Machine-learning estimates, not calculations

Formula  Symmetry  System  Theory  Migration barrier [eV]
CSi  No. 186  interstitial Ni (Ni$_\text{i}$) diffusion, 4H, +1 charge state  ML-predicted DFT-r2SCAN  1.73